Values estimated by a neural network for possibly hypothetical materials (not calculations)

Crystal & Symmetry & Functional & Remark & Result \\
\hline
Ba$_3$Br$_3$Co$_4$Mn$_5$O$_{18}$ & Pmn2$_1$ & ML-r2SCAN+U & without LO-TO splitting & highest optical phonon frequency at Γ 750 cm-1 \\
Pb (111)/MoB$_2$ (01−12) interface & - & ML-r2SCAN+rVV10 & this method failed a lab check & W$_{sep}$ 1.94 J/m2 \\
amorphous Al34Pb29Ge19C18 oxide & - & ML-r2SCAN+rVV10 & a learned potential made the glass & formation energy -2.27 eV per atom \\
Cu$_2$NaSe$_2$ & P-3m1 & ML-r²SCAN & - & shear modulus μ 17.7 GPa \\